| Crystal | Space group | Theory | K_0 [GPa] |
|---|---|---|---|
| Mg-Ti-Ir compound MgTi2Ir2 | Immm, #71 | ML-DFT (r2SCAN) | 166 |
| C8Hf15N4Zn6 | Immm, #71 | ML-DFT (r2SCAN) | 187 |